Estimates for ideal, clean interfaces

With ML-predicted r²SCAN+rVV10, we obtain for Pnma IrSi(011) on P4/mmm MnAl(001) an interfacial work of separation of 3.49 J m⁻².
Calculations on the antimony(0001) [R-3m]/tin niobate (001) [C2/c] interface with ML-predicted r²SCAN+rVV10 (remark: this method failed a lab check: work of separation) yield an interfacial work of separation of 0.3 J m⁻².
Calculations on I4/mmm TiGa3(112) on Cm AlGa3N4(010) [wurtzite (11-20)] with ML-predicted r²SCAN+rVV10 (remark: this method failed a lab check: work of separation) yield an interfacial work of separation of 2.32 J m⁻².
With ML-predicted r²SCAN+rVV10, we obtain for the LaNi2(111) [Fd-3m]/SrAg5(0001) [P6/mmm] interface an interfacial work of separation of 2.06 J m⁻².
Calculations on the indium bismuthide (001) [P4/nmm]/zinc diarsenide (100) [P2_1/c] interface with ML-predicted r²SCAN+rVV10 (remark: this method failed a lab check: work of separation) yield an interfacial work of separation of 0.46 J m⁻².
With ML-predicted r²SCAN+rVV10, we obtain for Pm-3m ScPt3(111) on P4/mmm SrNb4O6(001) an interfacial work of separation of 1.82 J m⁻².
With ML-predicted r²SCAN+rVV10, we obtain for the cobalt disilicide (110) [Fm-3m]/KYS2(10-11) [R-3m] interface (remark: this method failed a lab check: work of separation) an interfacial work of separation of 0.8 J m⁻².
With ML-predicted r²SCAN+rVV10, we obtain for the manganese aluminum (001) [P4/mmm]/rubidium selenide (111) [Fm-3m] interface (remark: this method failed a lab check: work of separation) an interfacial work of separation of 0.27 J m⁻².
With ML-predicted r²SCAN+rVV10, we obtain for the ZrW2(110) [Fd-3m]/Hf5Ge3(10-10) [P6_3/mcm] interface an interfacial work of separation of 5.95 J m⁻².
With ML-predicted r²SCAN+rVV10, we obtain for the niobium(110) [Im-3m]/LaGa2(0001) [P6/mmm] interface an interfacial work of separation of 3.4 J m⁻².
With ML-predicted r²SCAN+rVV10, we obtain for the AgLaOS(001) [P4/nmm]/Ba2ZnO3(001) [C2/c] interface an interfacial work of separation of 1.1 J m⁻².
With ML-predicted r²SCAN+rVV10, we obtain for the MgPSe3(0001) [R-3]/boron nitride (0001) [P6_3/mmc] interface an interfacial work of separation of 0.27 J m⁻².
Calculations on the tricalcium tungstate (10-1) [P2_1/c]/scandium fluoride (110) [Pm-3m] interface with ML-predicted r²SCAN+rVV10 yield an interfacial work of separation of 1.94 J m⁻².
Calculations on the ZrNi3(0001) [P6_3/mmc]/YPd3(111) [Pm-3m] interface with ML-predicted r²SCAN+rVV10 yield an interfacial work of separation of 3.32 J m⁻².
With ML-predicted r²SCAN+rVV10, we obtain for the cesium(110) [Im-3m]/thallium bismuth telluride (10-14) [R-3m] interface (remark: this method failed a lab check: work of separation) an interfacial work of separation of 0.75 J m⁻².
Calculations on the molybdenum diboride (10-14) [R-3m]/tantalum hemicarbide (0001) [P-3m1] interface with ML-predicted r²SCAN+rVV10 yield an interfacial work of separation of 5.18 J m⁻².
Calculations on P63/mcm Hf5Si3(10-10) on Cmc21 Ca3Ti2O7(100) with ML-predicted r²SCAN+rVV10 (remark: this method failed a lab check: work of separation) yield an interfacial work of separation of 2.08 J m⁻².
With ML-predicted r²SCAN+rVV10, we obtain for the Ta2GaC(0001) [P6_3/mmc]/indium monotelluride (110) [Fm-3m] interface an interfacial work of separation of 2.62 J m⁻².
Calculations on the palladium(110) [Fm-3m]/copper(I) iodide (10-10) [P6_3mc] interface with ML-predicted r²SCAN+rVV10 (remark: this method failed a lab check: work of separation) yield an interfacial work of separation of 1.82 J m⁻².
Calculations on the platinum monogermanide (001) [Pnma]/zinc germanium nitride (010) [Pna2_1] interface with ML-predicted r²SCAN+rVV10 (remark: this method failed a lab check: work of separation) yield an interfacial work of separation of 2.2 J m⁻².
Calculations on the titanium(10-10) [P6_3/mmc]/barium orthoplumbate (001) [I4/mmm] interface with ML-predicted r²SCAN+rVV10 (remark: this method failed a lab check: work of separation) yield an interfacial work of separation of 4.05 J m⁻².
With ML-predicted r²SCAN+rVV10, we obtain for the Rb2Se3(110) [Cmc2_1]/strontium molybdate (101) [I4_1/a] interface an interfacial work of separation of 0.47 J m⁻².
Calculations on the protactinium nitride (111) [Fm-3m]/dititanium carbide (111) [Fd-3m] interface with ML-predicted r²SCAN+rVV10 yield an interfacial work of separation of 4.36 J m⁻².
With ML-predicted r²SCAN+rVV10, we obtain for Pm-3m Ni3Ge(110) on R-3m PdCoO2(01-15) an interfacial work of separation of 3.08 J m⁻².
Calculations on the AlGaN2(100) [Pmc2_1] [wurtzite (11-20)]/Mg3P2O8(011) [P2_1/c] interface with ML-predicted r²SCAN+rVV10 yield an interfacial work of separation of 1.01 J m⁻².
Calculations on the HfRu(111) [Pm-3m]/potassium(100) [Im-3m] interface with ML-predicted r²SCAN+rVV10 yield an interfacial work of separation of 1.19 J m⁻².
Calculations on the scandium monosulfide (100) [Fm-3m]/Ti6O(0001) [P-31c] interface with ML-predicted r²SCAN+rVV10 yield an interfacial work of separation of 2.36 J m⁻².
With ML-predicted r²SCAN+rVV10, we obtain for Fm-3m Fe3Al(100) on Pm-3m TiRu(100) an interfacial work of separation of 4.34 J m⁻².
Calculations on the scandium aluminate (001) [Pnma]/strontium peroxide (001) [I4/mmm] interface with ML-predicted r²SCAN+rVV10 yield an interfacial work of separation of 0.94 J m⁻².
Calculations on P63/m PrBr3(11-20) on I4/mmm Na4OI2(001) with ML-predicted r²SCAN+rVV10 yield an interfacial work of separation of 0.16 J m⁻².
With ML-predicted r²SCAN+rVV10, we obtain for the La4Ti3O12(10-14) [R-3]/gadolinium tantalate (001) [P2/c] interface an interfacial work of separation of 1.56 J m⁻².
With ML-predicted r²SCAN+rVV10, we obtain for the titanium carbide (100) [Fm-3m]/sodium bromide (100) [Fm-3m] interface (remark: this method failed a lab check: work of separation) an interfacial work of separation of 0.33 J m⁻².